Values estimated by a neural network for possibly hypothetical materials.

At the ML-DFT-r2SCAN level, TbAsO4 (space group P2/c, monoclinic) (calculated at 300 K) shows a κ_lat without phonon-isotope scattering of 8.5 W/mK.

According to ML-DFT-r2SCAN, Zn2TiBaSiO7 (space group Imm2, orthorhombic) (calculated at 300 K) has a κ_lat without phonon-isotope scattering of 3.11 W/mK.

At the ML-DFT-r2SCAN level, ThMg2S4 (space group Imma, orthorhombic) (calculated at 300 K) shows a κ_lat without phonon-isotope scattering of 4.8 W/mK.

According to ML-DFT-r2SCAN, ScLuO3 (space group R-3c) (at 300 K) has a κ_lat without phonon-isotope scattering of 7.6 W/mK.

At the ML-DFT-r2SCAN level, CaAl2Sb2Te7 (space group R32) (at 300 K) shows a κ_lat without phonon-isotope scattering of 1.17 W/mK.

According to ML-r2SCAN+U, SbCo2BV2O10 (space group P1) (at 300 K) has a κ_lat without phonon-isotope scattering of 5.7 W/mK.

According to ML-r2SCAN+rVV10, MgSn4P4S (space group P212121) has a Tr(κL)/3 of the isotopically pure material at 300 K (BTE, r2SCAN functional) of 5.3 W/mK.

At the ML-r2SCAN+rVV10 level, BaMg2Ga3Rh3S12 (space group P21/m) (at 300 K) shows a κ_lat without phonon-isotope scattering of 2.85 W/mK.

According to ML-DFT-r2SCAN, MgAlAsO (space group P63mc) (at 300 K) has a κ_lat without phonon-isotope scattering of 15.5 W/mK.

At the ML-DFT-r2SCAN level, PtCsO2 (space group P21, monoclinic) (temperature: 300) shows a Tr(κL)/3 of the isotopically pure material at 300 K (BTE, r2SCAN functional) of 1.89 W/mK.

According to ML-DFT-r2SCAN, Al3YN4 (space group P63mc, hexagonal) (calculated at 300 K) has a κ_lat without phonon-isotope scattering of 30.1 W/mK.

At the ML-r2SCAN+rVV10 level, SnMnAg2Te2S2 (space group C2, monoclinic) (calculated at 300 K) shows a κ_lat without phonon-isotope scattering of 0.61 W/mK.

According to ML-r2SCAN+U, Sc2CoCuO5 (space group P3m1, trigonal) (calculated at 300 K) has a κ_lat without phonon-isotope scattering of 13.3 W/mK.

According to ML-DFT-r2SCAN, MoZnCd2O6 (space group P21/c, monoclinic) (calculated at 300 K) has a κ_lat without phonon-isotope scattering of 2.00 W/mK.

At the ML-DFT-r2SCAN level, MgAgPS4 (space group I-4, tetragonal) (temperature: 300) shows a Tr(κL)/3 of the isotopically pure material at 300 K (BTE, r2SCAN functional) of 1.27 W/mK.

According to ML-r2SCAN+U+rVV10, CrMoO4 (space group I41md) (at 300 K) has a κ_lat without phonon-isotope scattering of 22.8 W/mK.